Ti<sub>2</sub>Ta<sub>2</sub>O<sub>9</sub> in No. 59 was studied in ML-r2SCAN meta-GGA, where its shear modulus equals 51 GPa. Within ML-r2SCAN meta-GGA, BaYPt<sub>2</sub> in No. 64 is found to have a shear modulus of 23.1 GPa. Within ML-DFT-LDA, NiRhSi in No. 62 is found to have a shear modulus of 81 GPa. ordered Mg<sub>0.25</sub>Hg<sub>0.25</sub>Cd<sub>0.5</sub>Se in No. 121 was studied in ML-r2SCAN meta-GGA, where its shear modulus equals 15.2 GPa. Within ML-r²SCAN+U, CoTiO<sub>3</sub> in No. 148 is found to have a shear modulus of 75 GPa. Within ML-r2SCAN meta-GGA, Sr<sub>3</sub>Al<sub>2</sub>GaSb<sub>3</sub>O<sub>15</sub> in No. 3 is found to have a shear modulus of 61 GPa. Within ML-r2SCAN meta-GGA, Au5AlSi in P4/mmm is found to have a shear modulus of 27.7 GPa. Within ML-r2SCAN meta-GGA, Au<sub>2</sub>Ti<sub>6</sub>N<sub>5</sub> in No. 166 is found to have a shear modulus of 105 GPa. Within ML-r2SCAN meta-GGA, RbOs2S3 in Cmcm is found to have a shear modulus of 16.6 GPa. LuHf<sub>2</sub>(CN<sub>2</sub>)N<sub>3</sub> in No. 12 was studied in ML-r2SCAN meta-GGA, where its shear modulus equals 50 GPa. Ta<sub>2</sub>Ir<sub>3</sub>Zn<sub>2</sub> in No. 12 was studied in ML-r2SCAN meta-GGA, where its shear modulus equals 86 GPa. Within ML-r²SCAN+U, Sr<sub>3</sub>YCoO<sub>6</sub> in No. 18 is found to have a shear modulus of 67 GPa.